Neural-network predictions for real and hypothetical materials:

We ran ML-HSE06 with spin–orbit coupling on InAs0.5625P0.4375/GaAs0.4375Sb0.5625 on InSb(110) and found that its predicted first layer's gap is 0.11 eV.